A fitted model's guesses for materials that may not exist.

[ML-r2SCAN with HSE06 band edges] ordered Cd0.2Zn0.8Se0.8S0.2 (space group Imm2), Co dopant on a Zn site (Co_Zn) (remark: further charges may be stable): trap level Et − Ev (0/+1) = 0.1 eV
[ML-HSE06] melt-quenched amorphous Ge43Sb12Se45 (remark: a learned potential made the glass): estimated band gap excluding tail states = 1.6 eV
[ML-HSEsol] Al2BaS6Sn (space group Pmn21): estimated electronic band gap = 2.7 eV
[ML-r²SCAN] As2Be9P6Zn3 (space group Pmma): optical dielectric constant calculated with r2SCAN = 10
[ML-r²SCAN] Li2Al2ZnHgO6 (space group P-3m1): static dielectric constant = 12
[ML-r2SCAN+rVV10] Ag3Sn(100) covered by Ru(0001), lattice match 2 (remark: this method failed a lab check): work of separation = 3.2 J/m²
[ML-r2SCAN+rVV10] Au(001) in contact with ZrC(001) (remark: this method failed a lab check): work of separation = 2.2 J/m²
[ML-r²SCAN] LiCu3MnTeO6 (space group C2): mh* = 6 mₑ
[ML-r2SCAN+rVV10] amorphous La83Bi17 oxide (remark: a learned potential made the glass): E = 67 GPa
[ML-r²SCAN] Li2Mo2Se3 (space group P2/c): conduction-band effective mass = 1.2 mₑ
[ML-r²SCAN] AlMgN4ScSr2 (space group P21): E_form = -1.3 eV atom⁻¹
[ML-r²SCAN] melt-quenched amorphous Sb89H11 (ρ = 2.229 g/cm³) (remark: a learned potential made the glass): static dielectric constant = 27
[ML-HSE06] C3Sc4 (space group I-43d), Zn dopant on a C site (Zn_C) (remark: further charges may be stable): trap level Et − Ev (0/+1) = 0.3 eV
[ML-r²SCAN] Ag5Br2F3 (space group C2/m), temperature: 300: Tr(κL)/3 of the isotopically pure material at room temperature (BTE, r2SCAN functional) = 0.4 W m-1 K-1
[ML-r²SCAN] Co6Ga6Zr (space group P6/mmm), neutral Ga vacancy defect (Vac_Ga), μ_Ga at the Ga-rich limit: energy of formation = 1.8 eV
[ML-r²SCAN] C18H14N8 (space group P-1) (remark: without LO-TO splitting): highest optical phonon frequency at Γ = 3259 cm^-1
[ML-r2SCAN+rVV10 with HSE06 band edges] Fe(110) in contact with baddeleyite-type HfO2(001): electron Schottky barrier = 1.6 eV
[ML-r²SCAN] Ba3LaN3 (space group P63/mmc): mh* = 0.9 mₑ
[ML-r2SCAN+rVV10 with HSE06 band edges] tantalum(V) oxide (Ta2O5) (space group Pmmn), W dopant on a Ta site (W_Ta), optimal growth conditions for forming the defect (remark: further charges may be stable): formation energy with the Fermi level at midgap = -0.2 eV
[ML-r²SCAN] O3OsSY (0 0 1) (space group Pnma): E_surf = 0.9 J/m²
[ML-r2SCAN+rVV10] CaK2Se4Zn2 (space group C2/m): estimated electronic band gap = 2.2 eV
[ML-HSE06] CdTiO3 (space group R-3): electronic dielectric constant = 4.7
[an ML model of the study of a defect (r2SCAN+rVV10, against HSE06's band edges)] tin monotelluride (SnTe) (space group P213), H interstitial defect (H_i) (remark: further charges may be stable): ΔEf of the defect at midgap under optimal growth conditions for its formation = 1.5 eV
[an ML model of the study of a defect (r2SCAN, against HSE06's band edges, with one trapped carrier's self-interaction removed)] BrO47ReRu11 (space group P1), I interstitial defect (I_i) (remark: further charges may be stable): ΔEf of the defect at midgap under optimal growth conditions for its formation = 2.1 eV
[ML-r²SCAN] AgBaZn (space group Immm): plasma frequency = 4.1 eV
[ML-r2SCAN+rVV10 with HSE06 band edges] 1L-ZrS3 supported on NiSi2(111) (remark: this method failed a lab check): electron Schottky barrier = 0.1 eV
[ML-r²SCAN] CaO6PdTa (space group P-31c): compression modulus = 111 GPa
[ML-r²SCAN] Cu2NiRh2 (space group C2/m): estimated electronic band gap = 0.0 eV
[ML-r²SCAN] Mg3EuN2I2 (space group Pm): mh* = 32 mₑ
[ML-r2SCAN+rVV10 and HSE06] HfCl4 (space group P2/c): static dielectric constant = 5.6
[ML-r2SCAN+rVV10] Gd5Lu3O12 (space group I212121): estimated electronic band gap = 4.0 eV
[ML-r2SCAN+rVV10] CaThI6 (space group P-31c), at 300 K: κ_lat without phonon-isotope scattering = 0.5 W m-1 K-1